Approximate values from a learned model (not simulated directly)

ML-r2SCAN run on TaIrCo2 (Amm2) finished: mean imaginary dielectric constant ε₂ due to interband transitions at wavelengths of 800 to 2500 nm = 34.5
ML-r2SCAN run on orthorhombic Sc4Co7CuSi8 (#57) finished: mean imaginary dielectric constant ε₂ due to interband transitions at wavelengths of 800 to 2500 nm = 31.1
ML-r2SCAN run on cubic SrTiPd2 (#225) finished: mean imaginary dielectric constant ε₂ due to interband transitions at wavelengths of 800 to 2500 nm = 34.4
ML-r2SCAN run on tetragonal BiIrIn5 (#123) finished: mean imaginary dielectric constant ε₂ due to interband transitions at wavelengths of 800 to 2500 nm = 44.7
ML-r2SCAN run on Co2Ni3In (Cmmm) finished: mean imaginary dielectric constant ε₂ due to interband transitions at wavelengths of 800 to 2500 nm = 43.1
ML-r2SCAN run on tetragonal ZrMnGe (#129) finished: mean imaginary dielectric constant ε₂ due to interband transitions at wavelengths of 800 to 2500 nm = 29.8
ML-r2SCAN run on Ba2SrAl4Ag2 (C2/m) finished: mean imaginary dielectric constant ε₂ due to interband transitions at wavelengths of 800 to 2500 nm = 28.3
ML-r2SCAN run on tetragonal Sc3Pt2Ga (#123) finished: mean imaginary dielectric constant ε₂ due to interband transitions at wavelengths of 800 to 2500 nm = 29.9